Within ML-r2SCAN+rVV10, Li2Mg5Sb2SeTe8 (space group R-3m, rhombohedral) is found to have an electron mass (in the ab plane) of 0.227 m_e.